A fitted model's guesses for materials that may not exist (not simulated directly):

At the ML-r²SCAN+rVV10 level, Bi3 Mg2 Mn4 P1 Se9 (P2/c, #13) shows an isotropic average of the lattice thermal conductivity tensor at 300 K without isotopic disorder (phonon Boltzmann equation, r2SCAN meta-GGA) of 1.1 W/m-K.
At the ML-r²SCAN level, a dilute Mo solute in Sn (tin) (I41/amd, #141) shows a solution enthalpy referenced to the pure solute element of 2.2 eV.
According to ML-r²SCAN, Al2O3 covered by largely disordered Zn3Zr (remark: a learned potential made the glass; this method failed a lab check) has a WF_eff of 3.8 eV.
According to ML-r²SCAN, Ga1 La1 O1 S5 Y2 (Cm, #8) has an incompressibility of 78 GPa.
At the ML-r²SCAN level, a (110) slab of Ag1 Lu2 Si2 (P4/mbm, #127) shows a surface formation energy of 1.5 J/m².
According to ML-r²SCAN, amorphous Zr–Ge–N (47 at.% Zr, 17 at.% Ge and 36 at.% N) (remark: a learned potential made the glass) has a material density of 6.3 g/cm³.
According to an ML model of a dielectric-dependent hybrid + spin-orbit coupling, CaSnO3/PbSn0.75Zr0.25O3, pseudomorphic on KTaO3(001) (remark: this method failed a lab check) has an Ec(PbZr0.25Sn0.75O3) - Ec(CaSnO3) of -0.2 eV.
According to ML-r²SCAN, Ag5 Ni1 (P-62m, #189) has a predicted band gap of 0.0 eV.
At the ML-r²SCAN+rVV10 level, amorphous SiPBZrOx (Si:P:B:Zr = 52:32:9:7) (remark: a learned potential made the glass) shows a ΔEf of -2.8 eV per atom.
According to ML-r²SCAN+rVV10 with HSE06 band edges, monolayer GeS on Ag(100) (remark: this method failed a lab check) has an electron Schottky barrier of 0.8 eV.
According to ML-r²SCAN+U, Cr8Hf7SnF48 (I4/mmm) has a hole mass of 17 mₑ.
According to ML-r²SCAN+U on a learned potential's paths, Mg migration by the vacancy mechanism in Mg2HfO4 (Pnma) (charge: 2, path: the easiest) has an activation energy for migration of 0.9 eV.
According to ML-r²SCAN+rVV10, the Sn(100)/rock salt-type HfC(110) interface (remark: this method failed a lab check) has a separation work of 2.7 J/m².
According to ML-r²SCAN, Ag5 S7 Ta1 V1 (P-1, #2) has a low-frequency dielectric constant of 9.
According to ML-r²SCAN with HSE06 band edges, the TaNi2/ZnO(000-1) interface (remark: this method failed a lab check) has an electron Schottky barrier of 0.2 eV.
At the ML-r²SCAN with HSE06 band edges level, Ti_Al in Al27 As1 P26 (F-43m, #216) (remark: further charges may be stable) shows a (-1/0) level relative to the valence band maximum of 2.3 eV.